ML estimates for real and hypothetical materials:

Within ML-DFT (r2SCAN), Pa4Co3RuC8 in Amm2 is found to have an incompressibility of 221 GPa.

Ag2PtS3 in C2/m was studied in ML-r2SCAN+rVV10, where its effective mass of holes equals 0.8 m_0.